Estimates for ideal, clean interfaces

Calculations on monoclinic ZrTe3 (001) on top of cubic YIr2 (100) with ML-estimated r2SCAN+rVV10 yield an ideal work of separation of 1.77 J m⁻².
Calculations on a Ti (0001) coating on fluorite-type PbF2 (110) with ML-estimated r2SCAN+rVV10 (remark: this method failed a lab check: a work of adhesion's change between two substrates) yield an ideal work of separation of 2.84 J m⁻².